# Output of a DFT surrogate for real and hypothetical materials

At the ML-HSE06 + SOC level, In0.4375Al0.25Ga0.3125P/Ge on GaAs(001) (remark: this method failed a lab check) shows a VBO (first layer relative to the second layer) of -1.16 eV. At the ML-HSE06 + SOC level, In0.8125Ga0.1875As/In0.3125Ga0.6875As on InAs(001) (remark: this method failed a lab check) shows a VBO (first layer relative to the second layer) of -0.19 eV.